Surrogate-model predictions

When C in place of one O atom paired with a N interstitial in θ-Al2O3 (space group C2/m) is calculated with ML-estimated HSE06, the fixed-charge binding energy (q = -3) is -0.59 eV.
We ran ML-estimated HSE06 on the nearest-neighbour configuration of the K interstitial and a single Be atom replacing Zn in InGaZnO4 (space group P2/m) (an ordered alloy) and found that its pair binding energy for a Fermi level at mid-gap is 0.27 eV.